* β-Al0.75In0.5Ga0.75O3/β-Al1.25In0.5Ga0.25O3, pseudomorphic on β-Al1.25Ga0.75O3(010): an ML model of a dielectric-dependent hybrid with spin–orbit coupling (remark: this method failed a lab check) electron barrier from the first layer into the second 0.49 eV
* Cd6Si5Sb12 (I-43m, #217), (110) slab: ML-r²SCAN surface energy 0.51 J/m2
* amorphous SiO2/HfO2 with an oxide layer of 75% Lu and 25% Ga: ML-r²SCAN (remark: a learned potential made the glass; this method failed a lab check; the HfO2 is largely crystalline) threshold shift -0.171 V
* Sr3ZnN (R-3c), (11-20) surface: ML-r²SCAN surface energy 0.52 J/m2
* tetragonal MoSi2(101) on a hexagonal Li3P(0001) substrate: ML-r²SCAN+rVV10 (remark: this method failed a lab check) work of separation 1.10 J/m²
* Ta13TiN7 (P3, #143): ML-r²SCAN estimated band gap 0.00 eV
* non-crystalline Si0.53Ca0.39Al0.08O1.57: ML-r²SCAN with HSE06's shift (remark: a learned potential made the glass; this method failed a lab check) estimated Tauc gap 6.41 eV
* Mo5Si3/InGaAs2(001): ML-r²SCAN interface energy 1.46 J/m²
* Ca3Po2Pt15Pb (Pnma): ML-PBEsol with spin–orbit coupling phonon-limited resistivity at 300 K 70 μΩ cm
* a-Si0.7Sr0.3O1.7/4H-SiC interface: ML-r²SCAN with hybrid band edges (remark: a learned potential made the glass; this method failed a lab check) electron barrier 2.11 eV
* BiScO3/YSc0.75In0.25O3, pseudomorphic on SrTiO3(001): an ML model of a dielectric-dependent hybrid with spin–orbit coupling (remark: this method failed a lab check) electron barrier from the first layer into the second 2.25 eV
* rhombohedral Bi2Te3(0001) on a monoclinic NbSe3(10-1) substrate: ML-r²SCAN+rVV10 (remark: this method failed a lab check) work of separation 0.26 J/m²